Predictions of a model fitted to DFT for materials that may not exist (not first-principles results)

| Compound | Symmetry | Method | Remark | Result |
|---|---|---|---|---|
| Ge1 Hf2 Si3 Zr2 | I-4, #82 | ML-r²SCAN | - | orientation-averaged linear expansion coefficient α(300 K) 8.0 ppm/°C |
| Sr3W/a-ZrO2 | - | ML-r²SCAN | a learned potential made the glass; this method failed a lab check | effective work function of the metal on the dielectric 3.55 eV |